Estimates for ideal, clean interfaces

* Fd-3m YPt2(100) on Fd-3m LiGa(111): surrogate r2SCAN+rVV10 W_sep 2.16 J/m^2
* Pnma Cr3C2(001) on top of P212121 BaGeO3(001): surrogate r2SCAN+rVV10 (remark: this method failed a lab check: work of separation) W_sep 1.26 J/m^2
* Pm-3m VTc(100) on top of P6/mmm TaB2(10-11): surrogate r2SCAN+rVV10 W_sep 4.96 J/m^2
* F-43m SiC(110) on top of R-3m AgScO2(01-12): surrogate r2SCAN+rVV10 W_sep 2.49 J/m^2
* AgMg(110)/Nb2C(01−11) (anti-CdI2 type) stack: surrogate r2SCAN+rVV10 (remark: this method has passed no lab check, and failed one on pairs that react) W_sep 2.32 J/m^2
* I4/mmm Pa(110) on P6/mmm YCu5(0001): surrogate r2SCAN+rVV10 W_sep 3.38 J/m^2
* P63mc AlN(10-10) on top of Pca21 HfO2(110): surrogate r2SCAN+rVV10 W_sep 2.92 J/m^2
* Al3Sc(111)/HfGeO4(112) (scheelite type) stack: surrogate r2SCAN+rVV10 (remark: this method failed a lab check: a work of adhesion's change between two substrates) W_sep 2.24 J/m^2
* Im-3m Nb(100) on top of Fm-3m Ni(100): surrogate r2SCAN+rVV10 W_sep 4.39 J/m^2
* Cmcm Pd3S(001) on top of F-43m ZrCoBi(110): surrogate r2SCAN+rVV10 (remark: this method failed a lab check: work of separation) W_sep 2.43 J/m^2
* P63/mmc NiSb(10-11) on top of Fd-3m PrPt2(100): surrogate r2SCAN+rVV10 W_sep 2.8 J/m^2
* Fm-3m HgF2(100) on Cmce BaB2Se6(001): surrogate r2SCAN+rVV10 W_sep 0.62 J/m^2